AlGaAs2(001) with an Y3Au2 overlayer by ML-r2SCAN => interface energy -1.16 J/m²
Ge(111) with an Au3Cu overlayer by ML-r2SCAN => interface energy 0.48 J/m²